Rough figures, taken from calculations and perturbed at random

## 4H-SiC, 1NN complex of interstitial O with an interstitial H atom
approximate HSE06 results
binding energy of the neutral pair: 1.09 eV

## bixbyite In2O3 (Ia-3), Sn_In substitutional defect adjacent to Sn at a site normally held by In
approximate HSE06 results
E_B (neutral): -0.31 eV

## wurtzite ZnO, Na atom occupying a Zn site paired with a vacant Zn site
approximate HSE06 results
remark: a level of Na_Zn may be missing
association energy for Na_Zn(-1) + v_Zn(-1) → Na_Zn–v_Zn(-2): 0.41 eV

## alpha-Al2O3 (R-3c), N_O-Zr_Al pair
approximate HSE06 results
reaction energy gain for N_O(-1) + Zr_Al(-1) → N_O–Zr_Al(-2): -0.49 eV

## alpha-SnO (P4/nmm), nearest-neighbour configuration of Y substituting for Sn and one Na atom in place of a host Sn atom
approximate HSE06 results
binding energy (positive if they attract) (between neutral defects): 1.41 eV

## baddeleyite-type HfO2, one S atom in place of a host O atom as a nearest neighbour of the La-on-Hf substitution
approximate HSE06 results
remark: the host may rearrange around La_Hf–S_O(+3); a level of La_Hf–S_O may be missing
binding energy for La_Hf(-1) + S_O(+4) → La_Hf–S_O(+3): 1.34 eV

## monoclinic ZrO2, Ge_Zr-Hf_Zr complex
approximate HSE06 results
binding energy (positive if they attract) (between neutral defects): 0.37 eV

## bulk 2H-MoS2, Nb atom occupying a Mo site paired with a Se_S substitution
approximate HSE06 results
charge-neutral pair binding energy: -0.15 eV

## wurtzite GaN, C_N-Ca_Ga complex
approximate HSE06 results
remark: C_N–Ca_Ga(+4) may not be converged; the host may rearrange around C_N(+3)
binding energy for E_F pinned at the valence band's top: 3.56 eV

## Si2N2O (Cmc21), nearest-neighbor pair of P at a Si site and B on the Si site
approximate HSE06 results
remark: some electrons of B_Si–P_Si(-4) may be the host's own; B_Si–P_Si(-4) may not be converged; the host may rearrange around B_Si–P_Si(-4); some electrons of P_Si(-3) may be the host's own
reaction energy gain for B_Si(-1) + P_Si(-3) → B_Si–P_Si(-4): -1.35 eV

## α-quartz SiO2 (P3221), O monovacancy and the V_Si defect on neighbouring sites
approximate HSE06 results
pair binding energy at total charge 0: 5.11 eV

## β-Si3N4, O_i interstitial beside hafnium replacing a silicon atom
approximate HSE06 results
binding energy of the pair in charge state 0: 1.07 eV

## diamond-cubic Ge (Fd-3m), As on Ge's site next to Sn on Ge's site
approximate HSE06 results
E_B (neutral): 0.1 eV

## zinc-blende GaAs, Si substituting for Ga immediately neighbouring one As atom in place of a host Ga atom
approximate HSE06 results
complex binding energy for total charge +1: 0.26 eV

## rutile GeO2, single O vacancy and the N_O substitutional defect side by side
approximate HSE06 results
binding energy (positive if they attract) (N_O(-1) + v_O(0) → N_O–v_O(-1)): 0.65 eV

## diamond cubic Si (Fd-3m), first-neighbour pair formed by Se on the Si sublattice and Au on the Si sublattice
approximate HSE06 results
charge-conserving binding energy for Au_Si(-1) + Se_Si(+1) → Au_Si–Se_Si(0): 1.81 eV

## hafnon, HfSiO4, Y_Hf-H_i complex
approximate HSE06 results
binding energy (attraction positive) for Y_Hf(-1) + H_i(+1) → Y_Hf–H_i(0): 0.36 eV

## 2H-WSe2, interstitial H atom and the Nb_W substitutional defect side by side
approximate HSE06 results
neutral binding energy: 1.85 eV